# Values estimated by a neural network

According to ML-r2SCAN+rVV10, NaCu2SiTe4 (space group I-42m) has a density of states at the Fermi energy of 0.54 per eV per atom.